Neural-network predictions for possibly hypothetical materials

[ML-r²SCAN+rVV10] MgBa2Ti6 (C2/m, no. 12), neutral point defect V_Mg, Mg-rich: formation enthalpy = 1.37 eV
[ML-r²SCAN] IrLiZr (Imma, no. 74), neutral point defect V_Li, Li-rich: formation enthalpy = 1.26 eV